ML-r²SCAN gives neutral Va_{Ba} in rhombohedral Co6ZrBa (space group R3m) (Ba-rich conditions) a defect formation energy of 1.00 eV.

ML-r²SCAN gives neutral Va_{Ge} in cubic ordered Sr1.5Ca0.5FeGe3As4 (space group P213) (Ge-rich conditions) a defect formation energy of 1.05 eV.